Estimates, from a fitted model

# ML-estimated total thermal conductivity [W/(m K)]; ML-estimated Debye θ [K]; ML-estimated highest optical phonon frequency [cm⁻¹]
Ba₂MgP₂ is 1.22 239 302
BaK₂Se₂ is 2.17 188 146
Ba₂NiS₃ is 1.04 259 353
CdGa₂GeO₆ is 4.89 451 814
InAg₃Se₃ is 0.300 154 219
YZrCl₇ is 1.47 190 363
Co₂₁B₆Bi₂ is 7.5 372 592
Nb₀.₅₄₉₆V₀.₃₆₆₄B₂ is 72 916 890
TlZn₆SbTe₅Se₃ is 0.82 188 236
Dy₃GaSe₆ is 1.04 231 247
CrSbSe is 3.04 252 263
CaNiBi is 14.9 218 218
SrRuO₂ is 6.6 394 604
BO₃Sc₀.₈Yb₀.₂ is 8.0 612 1331
CaNiO₂ is 9.9 529 566
Dy₂Fe₁₂Ge₇ is 6.4 370 329